Output of a DFT surrogate for materials that may not exist (not simulated directly).

formula, space group, functional, estimated Eg (direct) [eV]
MgAl2FeO6, Pnma, ML-r²SCAN+U, 0.74